Machine-learning estimates for real and hypothetical materials (not calculations)

OsRhS2SbTe (P21)
functional: ML-r2SCAN+rVV10
G-modulus: 99 GPa

C2K6O7 (P-3)
functional: ML-r2SCAN+rVV10
G-modulus: 17.9 GPa

Ba4N12Te (R-3)
functional: ML-r²SCAN
G-modulus: 16.1 GPa

Ge4Nb6ScZr4 (P-31m)
functional: ML-r²SCAN
G-modulus: 59 GPa

La3PPd3Te2 (R-3m)
functional: ML-r²SCAN
G-modulus: 30.2 GPa

Mo3Os2C (P4132)
functional: ML-r²SCAN
G-modulus: 109 GPa

Mg2VCu9 (P4/mmm)
functional: ML-r²SCAN
G-modulus: 50 GPa

As20BiGa19 (I-4)
functional: ML-r²SCAN
G-modulus: 41.0 GPa

Ba8PdAg2 (C2/m)
functional: ML-r²SCAN
G-modulus: 5.7 GPa

As5CdGe3K (Pnma)
functional: ML-r²SCAN
G-modulus: 18.4 GPa

Cd2NTi3 (P4132)
functional: ML-r²SCAN
G-modulus: 77 GPa

C4Hf3V (C2/m)
functional: ML-r²SCAN
G-modulus: 199 GPa

NiTe2Zr (P3m1)
functional: ML-r²SCAN
G-modulus: 29.2 GPa

Zr12As13 (P2/m)
functional: ML-r²SCAN
G-modulus: 65 GPa

Nb5CuGe4 (R32)
functional: ML-r²SCAN
G-modulus: 95 GPa

MoO8Ta2 (P-3m1)
functional: ML-r2SCAN+U
G-modulus: 27.2 GPa

CsKLiSb (P21/m)
functional: ML-r2SCAN+rVV10
G-modulus: 6.9 GPa

Ba4Hf2InAg5Au2 (P2/m)
functional: ML-r²SCAN
G-modulus: 15.9 GPa

Al3Au2Cu (P3m1)
functional: ML-r2SCAN+rVV10
G-modulus: 46.0 GPa

Hf2N4Ti3 (P-3m1)
functional: ML-r²SCAN
G-modulus: 141 GPa

CdH18O9Sr10 (C2/c)
functional: ML-r2SCAN+rVV10
G-modulus: 26.2 GPa

Zr5Sc3Ta4N12 (Pm-3m)
functional: ML-LDA
G-modulus: 172 GPa

Ag2Mg7Te8 (P-3m1)
functional: ML-PBEsol
G-modulus: 19.9 GPa

Ge10N14Sr (P3m1)
functional: ML-r²SCAN
G-modulus: 86 GPa